## monoclinic Mg<sub>2</sub>HgGeTe<sub>3</sub>S in No. 8, Sb incorporated on the Ge sublattice (Sb<sub>Ge</sub>), under the most favorable growth conditions for the defect
ML-r2SCAN+rVV10 with HSE06 band edges results
remark: further charges may be stable
formation energy with Fermi level in mid gap: 0.74 eV

## trigonal C<sub>8</sub>H<sub>16</sub>N<sub>2</sub>O<sub>3</sub> in No. 145
ML-HSE06, on the structure from r2SCAN+rVV10 results
electronic permittivity: 2.41

## Im-3m Nb(110) deposited on C2/c CaAl<sub>4</sub>O<sub>7</sub>(100)
ML-r2SCAN+rVV10 results
remark: this method failed a lab check
work of separation: 1.20 J/m²

## Fm-3m CaF<sub>2</sub>(110)/Pn-3m Cu<sub>2</sub>O(110) interface
ML-r2SCAN+rVV10 with HSE06 band edges results
valence offset (film less substrate): -4.85 eV

## triclinic La<sub>4</sub>Gd<sub>16</sub>Bi<sub>3</sub>BrO<sub>31</sub> in No. 2, temperature: 300
ML-r²SCAN results
mean lattice thermal conductivity with one isotope of each element at 300 K by the Boltzmann equation in r2SCAN: 2.62 W/(m K)

## Nb(110) on InTaO4(−111) (wolframite structure)
ML-r2SCAN+rVV10 with HSE06 band edges results
electron barrier: 1.40 eV

## trigonal Mo<sub>4</sub>Ni<sub>3</sub>O<sub>9</sub> in No. 150
ML-r2SCAN+U results
remark: without LO-TO splitting
highest zone-center phonon: 668 cm⁻¹

## monoclinic AuV<sub>2</sub>S<sub>4</sub>(11-1) surface in No. 8
ML-r²SCAN results
work function: 5.51 eV